| Formula | Symmetry | System | Theory | Result |
|---|---|---|---|---|
| ordered Hg0.25Cd0.5Zn0.25Sb | Pc | temperature: 300 | ML-r2SCAN meta-GGA | Tr(κ_L)/3 of the isotopically pure material at 300 K (BTE, r2SCAN functional) 0.6 W m⁻¹ K⁻¹ |
| Cd3SbBO3 | P63/mmc | - | ML-r²SCAN+rVV10 | Tr(κ_L)/3 of the isotopically pure material at 300 K (BTE, r2SCAN functional) 1.8 W m⁻¹ K⁻¹ |
| Ca3Y2IrO8 | P21 | - | ML-r2SCAN meta-GGA | Tr(κ_L)/3 of the isotopically pure material at 300 K (BTE, r2SCAN functional) 4 W m⁻¹ K⁻¹ |
| BiSbTe2O | R3m | - | ML-r²SCAN+rVV10 | Tr(κ_L)/3 of the isotopically pure material at 300 K (BTE, r2SCAN functional) 1.5 W m⁻¹ K⁻¹ |
| CuF2 | P42/mnm | at 300 K | ML-r²SCAN+U | lattice thermal conductivity κ_pure of isotopically pure material 7 W m⁻¹ K⁻¹ |
| AgZn2InSe4 | I-42m | - | ML-r²SCAN+rVV10 | Tr(κ_L)/3 of the isotopically pure material at 300 K (BTE, r2SCAN functional) 2.5 W m⁻¹ K⁻¹ |
| BaGa2As2 | P21/c | at 300 K | ML-r2SCAN meta-GGA | lattice thermal conductivity κ_pure of isotopically pure material 2.2 W m⁻¹ K⁻¹ |
| SmCdB5O10 | P21/c | at 300 K | ML-r2SCAN meta-GGA | lattice thermal conductivity κ_pure of isotopically pure material 4 W m⁻¹ K⁻¹ |
| PrZnPO | R-3m | at 300 K | ML-r2SCAN meta-GGA | lattice thermal conductivity κ_pure of isotopically pure material 10 W m⁻¹ K⁻¹ |
| Rb3LuSi2O7 | P63/mmc | temperature: 300 | ML-r2SCAN meta-GGA | Tr(κ_L)/3 of the isotopically pure material at 300 K (BTE, r2SCAN functional) 1.9 W m⁻¹ K⁻¹ |
| ordered CdGeAs1.5P0.5 | C2 | at 300 K | ML-r2SCAN meta-GGA | lattice thermal conductivity κ_pure of isotopically pure material 7 W m⁻¹ K⁻¹ |
| LaAuOS | Cmme | at 300 K | ML-r²SCAN+U | lattice thermal conductivity κ_pure of isotopically pure material 4 W m⁻¹ K⁻¹ |